ML-r2SCAN predicts that a W3Sc gate electrode on ZrO2, with 7 interfacial O atoms per nm² (remark: a learned potential made the glass; this method failed a lab check) has an effective work function of 3.71 eV. ML-r2SCAN gives a crystalline Ti3HfC4 gate electrode on Al2O3 (remark: a learned potential made the glass; this method failed a lab check) an effective work function of 4.71 eV. ML-r2SCAN predicts that a MgSc gate electrode on SiO2 (remark: a learned potential made the glass; this method failed a lab check) has an effective work function of 3.34 eV. ML-r2SCAN predicts that a crystalline IrNbN2 gate electrode on Al2O3, with 4.5 interfacial O atoms per nm² (remark: a learned potential made the glass; this method failed a lab check) has an effective work function of 5.27 eV.